Surrogate-model predictions

According to ML-predicted hybrid DFT (HSE06), a defect pair of a Li interstitial defect and Be-site Ca in wurtzite BeO (remark: shallow levels aren't counted) has a (+1/-1) defect level above the top of the valence band of 7.74 eV.

According to ML-predicted hybrid DFT (HSE06), a defect pair of Ga-site Mo and Ga-site Be in β-Ga₂O₃ (remark: shallow levels aren't counted) has a (+2/+1) defect level above the top of the valence band of 1.79 eV.

According to ML-hybrid DFT (HSE06), a defect pair of a Fe interstitial defect and a vacant Si site in zinc-blende Si₀.₅Ge₀.₅ (modeled as an ordered alloy) has a binding energy for Va_{Si}× + Feᵢ• ⇌ (Va_{Si}–Feᵢ)• (isolated defects minus complex) of 1.08 eV.

According to estimated hybrid DFT (HSE06), B on Ge's site next to interstitial H in alpha-quartz GeO2 in P3121 has a binding energy for B_{Ge}′ + Hᵢ• ⇌ (B_{Ge}–Hᵢ)× (isolated defects minus complex) of 1.65 eV.

According to ML-DFT (r2SCAN), diffusion of interstitial Te in zinc-blende AsGa (charge state +2) has a migration barrier of 1.22 eV.

At the surrogate DFT (r2SCAN) level, migration of the Cu_{Zn}–Va_{Zn} pair in wurtzite OZn (charge state -3) shows a migration barrier of 1.12 eV.

At the ML-DFT (r2SCAN) level, diffusion of interstitial Ar in zinc-blende GaSb (charge state 0) shows a migration barrier of 0.98 eV.

According to ML-hybrid DFT (HSE06), a defect pair of Hf-site Mn and Hf-site B in polar orthorhombic HfO₂ in Pca2₁, #29 (remark: shallow levels aren't counted) has a (-2/-3) defect level above the top of the valence band of 3.33 eV.

At the surrogate hybrid DFT (HSE06) level, a defect pair of a vanadium interstitial defect and interstitial Si in c-Si (remark: shallow levels aren't counted) shows a (+1/0) defect level above the top of the valence band of 0.78 eV.

At the estimated hybrid DFT (HSE06) level, a defect pair of a Fe interstitial defect and B-site C in h-BN in P6₃/mmc, #194 (remark: shallow levels aren't counted) shows a (+2/+1) defect level above the top of the valence band of 1.7 eV.

At the ML-estimated hybrid DFT (HSE06) level, La on In's site next to interstitial F in bixbyite In2O3 in Ia-3 shows a binding energy for neutral pair from neutral constituents (isolated defects minus complex) of 0.57 eV.

At the ML-estimated hybrid DFT (HSE06) level, Sb on Zn's site next to interstitial Cr in InGaZnO4 in P2/m (an ordered alloy) (remark: shallow levels aren't counted) shows a (+5/+3) defect level above the top of the valence band of 1.28 eV.

According to ML-estimated hybrid DFT (HSE06), a defect pair of La-site As and La-site As in hexagonal La₂O₃ in P-3m1, #164 (remark: shallow levels aren't counted) has a (-4/-6) defect level above the top of the valence band of 4.74 eV.

According to estimated hybrid DFT (HSE06), a defect pair of Zr-site W and Zr-site C in monoclinic O₂Zr (remark: shallow levels aren't counted) has a (+2/+1) defect level below the bottom of the conduction band of 2.01 eV.

At the estimated hybrid DFT (HSE06) level, a defect pair of Ti-site Li and Ti-site Ge in anatase O₂Ti in I4₁/amd, #141 (remark: shallow levels aren't counted) shows a (+1/0) defect level above the top of the valence band of 1.05 eV.

According to ML-estimated hybrid DFT (HSE06), Ag on Si's site next to interstitial C in Si2N2O in Cmc21 (remark: shallow levels aren't counted) has a (-2/-3) defect level above the top of the valence band of 4.94 eV.